compound, space group, system, theory, enthalpy of solution from the pure element [eV]
monoclinic Bi (bismuth), C2/m, dilute limit of Cu doping, ML-r2SCAN+rVV10, 1.14
hexagonal Zr (zirconium), P63/mmc, dilute limit of Ag doping, ML-r²SCAN, 0.29
bcc tungsten, -, dilute limit of Bi doping, ML-r²SCAN, 3.99
cubic Ru (ruthenium), I-43m, dilute limit of Al doping, ML-r²SCAN, -0.91
body-centered cubic niobium, -, dilute limit of Ga doping, ML-r²SCAN, -0.79
hexagonal Rh (rhodium), P63/mmc, dilute limit of Ti doping, ML-r²SCAN, -2.66
hexagonal Ir (iridium), P63/mmc, dilute limit of Cu doping, ML-r²SCAN, 0.42
hexagonal Ca (calcium), P63/mmc, dilute limit of Pd doping, ML-r²SCAN, -0.77
Sn, I41/amd, dilute Ag solute, ML-r²SCAN, 0.42
cubic Fe (iron), P4132, dilute limit of W doping, ML-r²SCAN, 0.56